AgZn₂GaSe₄ in I4̄, #82, point defect Mnᵢ; an ML model of the study of a defect (r²SCAN, against HSE06's band edges) (remark: further charges may be stable); energy of formation of the defect with the Fermi energy at the gap centre, in the growth limit that favours it: 1.66 eV
ordered ZnGeAs₁.₅P₀.₅ in C2, #5, point defect Ruᵢ, optimal growth conditions for forming the defect; ML-r²SCAN with HSE06 band edges (remark: further charges may be stable); formation energy with the Fermi level at midgap: 3.20 eV
CaGa₂As₂ in P6₃/mmc, #194, point defect Va_As, optimal growth conditions for forming the defect; ML-r²SCAN with HSE06 band edges (remark: further charges may be stable); formation energy with the Fermi level at midgap: 1.80 eV
Rb2Se in Fm-3m, As on Se's site; an ML model of the study of a defect (r²SCAN, against HSE06's band edges) (remark: further charges may be stable); energy of formation of the defect with the Fermi energy at the gap centre, in the growth limit that favours it: 0.83 eV
Na₃PSe₄ in I4̄3m, #217, point defect F_Se; an ML model of the study of a defect (r²SCAN+rVV10, against HSE06's band edges, with one trapped carrier's self-interaction removed) (remark: further charges may be stable); energy of formation of the defect with the Fermi energy at the gap centre, in the growth limit that favours it: 1.31 eV
LiHg2GaS4 in R3, S vacancy, in the growth that favours it most; ML-r²SCAN+rVV10 with HSE06 band edges (remark: further charges may be stable); formation energy with the Fermi level at midgap: 1.10 eV
Y₂SiO₅ in C2/c, #15, point defect Cuᵢ; an ML model of the study of a defect (r²SCAN, against HSE06's band edges) (remark: further charges may be stable); energy of formation of the defect with the Fermi energy at the gap centre, in the growth limit that favours it: 2.17 eV
cubic ZrW₂O₈ in P2₁3, #198, point defect Al_Zr, optimal growth conditions for forming the defect; ML-r²SCAN with HSE06 band edges (remark: further charges may be stable); formation energy with the Fermi level at midgap: 1.01 eV